Formula, Space group, Theory, C12 [GPa]
Br₈I₉K₃Zr₇, No. 221, ML-r2SCAN+rVV10, 12
Mn₃NTi, No. 221, ML-r2SCAN, 49
STe₂Zn₃, No. 167, ML-r2SCAN, 38
GaMn₃, No. 225, ML-r2SCAN, 95
Bi₂O₃S₂, No. 67, ML-r2SCAN+rVV10, 52
AsBiMg₄P₂, No. 187, ML-r2SCAN, 54
CaS2O6, R3, ML-r2SCAN+rVV10, 10
Y7Pd, Fm-3m, ML-r2SCAN, 33
Ba₂In₂₁Pd₁₅Sr₁₅, No. 129, ML-r2SCAN, 33
Ba2Sn3Ag, Pmm2, ML-r2SCAN, 20
BiGaCl6, Cm, ML-r2SCAN, 6
HfSiRh6, P4/mmm, ML-r2SCAN, 158